Machine-learning estimates for known or invented materials (not calculations):

When a N atom occupying an O lattice site (N_O) in KBePO4 (#33) is calculated with ML-DD-RSH-CAM (remark: further charges may be stable), the E(0/-) - E_VBM is 5.3 eV. When a H atom occupying a Si lattice site (H_Si) in Mg2SiS4 (#62) is calculated with ML-r2SCAN with HSE06 band edges (remark: further charges may be stable), the E(0/-) - E_VBM is 2.2 eV. We ran ML-DD-RSH-CAM on a N atom occupying an O lattice site (N_O) in BiB2O4F (#145) (remark: further charges may be stable) and found that its E(0/-) - E_VBM is 3.0 eV. When interstitial Nb in AlNbO4 (P2/c) is calculated with ML-r2SCAN with HSE06 band edges (remark: further charges may be stable), the E(0/-) - E_VBM is 4.1 eV. We ran ML-HSE06 on a native Ag interstitial (Ag_i) in AgAlTe2 (#122) (remark: further charges may be stable) and found that its E(0/-) - E_VBM is 1.8 eV. We ran ML-r2SCAN+rVV10 with HSE06 band edges on a Sb atom occupying a Sn lattice site (Sb_Sn) in BaAu2SnS4 (#20) (remark: further charges may be stable) and found that its E(0/-) - E_VBM is 0.9 eV. When a Mn atom occupying a Zr lattice site (Mn_Zr) in Ca2ZrTiSi2O10 (#2) is calculated with ML-r2SCAN with HSE06 band edges (remark: further charges may be stable), the E(0/-) - E_VBM is 2.9 eV. We ran ML-r2SCAN with HSE06 band edges on a native O interstitial (O_i) in Rb2Li4Hf2SiO9 (#36) (remark: further charges may be stable) and found that its E(0/-) - E_VBM is 2.8 eV. We ran ML-r2SCAN+rVV10 with HSE06 band edges on Mg on Al's site in Cu2GaAlTe4 (I-4) (remark: further charges may be stable) and found that its E(0/-) - E_VBM is 0.0 eV. When Cd on the In site (Cd_In) in NaCd2InTe4 (#26) is calculated with ML-r2SCAN+rVV10 with HSE06 band edges (remark: further charges may be stable), the E(0/-) - E_VBM is 0.2 eV. When Te on the Cd site (Te_Cd) in Cd3ZnTe4 (#121) is calculated with ML-r2SCAN+rVV10 with HSE06 band edges (remark: further charges may be stable), the E(0/-) - E_VBM is 1.4 eV. We ran ML-HSE06 on N vacancy in Si6H4CsNO3 (P21/c) (remark: further charges may be stable) and found that its E(0/-) - E_VBM is 2.6 eV.